Surrogate-model predictions (not simulated directly)

According to ML-r2SCAN, Cu3 Ga4 Sb1 in R-3m has a speed of sound (transverse waves) of 1.65 km/s.
According to ML-r2SCAN, Tm2B2Pd3Pt3 in Immm has a speed of sound (transverse waves) of 2.17 km/s.
At the ML-r²SCAN+rVV10 level, Ba1 Cu2 Se6 Y2 in P-1 shows a speed of sound (transverse waves) of 1.96 km/s.
At the ML-r2SCAN level, CsSrF3 in Pnma shows a speed of sound (transverse waves) of 2.00 km/s.
According to ML-r²SCAN+rVV10, Al4 Cs9 Se3 Te9 Tl3 in C2/c has a speed of sound (transverse waves) of 1.21 km/s.
According to ML-r2SCAN, Hf2Ta3Mo4 in Pm has a speed of sound (transverse waves) of 2.23 km/s.
According to ML-r²SCAN+rVV10, Ba1 Mg1 S4 Sr2 in P2/m has a speed of sound (transverse waves) of 2.90 km/s.
According to ML-r²SCAN+U, CdGeB2O5 in P-1 has a speed of sound (transverse waves) of 2.43 km/s.